Estimates, from a fitted model

Columns: ML-estimated volume per atom [Å^3]; ML-estimated enthalpy of formation from the elements [eV/atom]; ML-estimated thermal conductivity κ [W m⁻¹ K⁻¹]; ML-estimated Debye temperature θ_D [K]
Tb4Ge2Se3O7: 15.83 -2.77 2.16 340
PrTe2S: 27.6 -1.32 24.3 190
K2BaCr2O8: 15.71 -2.29 1.81 300
Ni2MoO4: 10.34 -1.60 6.8 450
K0.1Na0.9NbO3: 12.28 -2.71 2.56 500
GaIO: 24.4 -1.47 3.50 200
Sb4Pd(SO3)4: 16.35 -1.22 2.52 230
Dy(MgGe)6: 20.2 -0.35 10.7 350
SrCo13 [Fm-3c, No. 226]: 12.84 0.02 27.0 390
CaCu6P4: 14.40 -0.38 27.8 320
Pr2Rh7P4: 15.69 -1.03 9.3 330
Sr5Nb4O14.4S0.6: 13.57 -3.16 1.36 430
GdCaPO: 19.66 -2.57 3.07 360
AlLiS3O6F4: 13.72 -2.07 1.79 330
F7H6BrPS: 12.84 -1.45 0.90 190
RbMgPO4: 15.12 -2.86 1.79 400
GdP2: 20.4 -1.18 2.87 340
C5H2FBrO: 13.15 -0.24 1.92 210
BiAg3: 19.88 0.03 34.3 160
AgBr3Zn: 28.5 -0.88 0.469 130
ScH6C5NCl4 [Cc, No. 9]: 15.30 -0.55 2.15 230
Ni0.7Cu0.3Cl2: 20.7 -0.95 2.48 200
Ru0.26Co12.74Sb2: 12.36 -0.01 16.2 370
Lu2In3HO8: 12.23 -2.52 3.28 380